Calculated results with some random noise added

Compound  Symmetry  Case  Functional  Remark  Result
alpha-quartz SiO2  -  Al(Si)-Ge(Si) complex  approximate HSE06  -  binding energy Eb (Fermi energy at the conduction band edge, energy cost of separating the pair) -0.48 eV
baddeleyite-type HfO2  -  S(O)-W(Hf) complex  approximate HSE06  a level of S_O–W_Hf may be missing  trap level Et − Ev (+/0) 3.23 eV
3C-SiC  F-43m  interstitial H next to interstitial H  approximate HSE06  -  binding energy Eb ((H(i)-H(i))^{×} from H(i)′ + H(i)^{•}, energy cost of separating the pair) 1.18 eV